Estimated by a model fitted to DFT

ML-estimated r2SCAN+rVV10 run on Sr(111)/HfC(110) (remark: this method has passed no lab check, and failed one on pairs that react) finished: work of separation = 2.7 J/m²
ML-estimated r2SCAN+rVV10 run on W(110) (Pm-3n)/Pt3Ge2(100) (Pnma) interface finished: work of separation = 4.7 J/m²
ML-estimated r2SCAN+rVV10 run on ZrTe3(001) (P2_1/m)/YGe3(010) (Cmcm) interface finished: work of separation = 1.8 J/m²
ML-estimated r2SCAN+rVV10 run on Ag(001)/IrSi(011) (remark: this method has passed no lab check, and failed one on pairs that react) finished: work of separation = 2.3 J/m²
ML-estimated r2SCAN+rVV10 run on Os(0001)/AlN(11−20) (remark: this method failed its lab check) finished: work of separation = 2.3 J/m²
ML-estimated r2SCAN+rVV10 run on WN(10-10) (P-6m2)/PtGe(101) (Pnma) interface finished: work of separation = 1.1 J/m²
ML-estimated r2SCAN+rVV10 run on I4/m Nb5Te4(100) on F-43m NiMnSb(110) finished: work of separation = 1 J/m²
ML-estimated r2SCAN+rVV10 run on ThIr5(11-21) (P6/mmm)/HoTl(111) (Pm-3m) interface finished: work of separation = 3.9 J/m²
ML-estimated r2SCAN+rVV10 run on Ti6Ge5(010) (Ibam)/RuB2(110) (Pmmn) interface finished: work of separation = 3.5 J/m²
ML-estimated r2SCAN+rVV10 run on BaMg2Sb2(0001) (P-3m1)/PbF2(111) (Fm-3m) interface finished: work of separation = 0.9 J/m²
ML-estimated r2SCAN+rVV10 run on BaF2(110) (Fm-3m)/Ag3PO4(110) (P-43n) interface finished: work of separation = 0.8 J/m²
ML-estimated r2SCAN+rVV10 run on LaH2(111) (Fm-3m)/Cs2O(0001) (R-3m) interface (remark: this method failed a lab check: work of separation) finished: work of separation = 0.3 J/m²
ML-estimated r2SCAN+rVV10 run on YRh2(100) (Fd-3m)/LaAlO3(11-20) (R-3c) interface (remark: this method failed a lab check: work of separation) finished: work of separation = 1.7 J/m²
ML-estimated r2SCAN+rVV10 run on NaYS2(0001) (R-3m)/Tl2PtCl6(111) (Fm-3m) interface finished: work of separation = 0.5 J/m²
ML-estimated r2SCAN+rVV10 run on C2/m CoGe(100) on R-3m Y2C(0001) finished: work of separation = 2.9 J/m²
ML-estimated r2SCAN+rVV10 run on CuZn(110)/bixbyite-type In2O3(110) (remark: this method failed a lab check: a work of adhesion's change between two substrates) finished: work of separation = 1.6 J/m²
ML-estimated r2SCAN+rVV10 run on La(111) on MgWO4(−111) (wolframite structure) (remark: this method failed a lab check: a work of adhesion's change between two substrates) finished: work of separation = 1.7 J/m²
ML-estimated r2SCAN+rVV10 run on V2GaC(10-10) (P6_3/mmc)/BaZnO2(01-12) (P3_121) interface (remark: this method failed a lab check: work of separation) finished: work of separation = 1.2 J/m²
ML-estimated r2SCAN+rVV10 run on TiSe2(0001) (P-3m1)/Zr2N2S(0001) (P6_3/mmc) interface (remark: this method failed a lab check: work of separation) finished: work of separation = 0.7 J/m²
ML-estimated r2SCAN+rVV10 run on I4/m Ti5Te4(110) on Immm V3B4(001) finished: work of separation = 2.4 J/m²
ML-estimated r2SCAN+rVV10 run on BaAg5(10-10) (P6/mmm)/Sr3P4(110) (Fdd2) interface (remark: this method failed a lab check: work of separation) finished: work of separation = 1.1 J/m²
ML-estimated r2SCAN+rVV10 run on LuRh2(111) (Fd-3m)/Cu3Au(111) (Pm-3m) interface finished: work of separation = 3.6 J/m²
ML-estimated r2SCAN+rVV10 run on KLaO2(10-14) (R-3m)/RbCl(100) (Fm-3m) interface finished: work of separation = 0.3 J/m²
ML-estimated r2SCAN+rVV10 run on TiSb2(110) (I4/mcm)/NaBr(100) (Fm-3m) interface (remark: this method failed a lab check: work of separation) finished: work of separation = 0.3 J/m²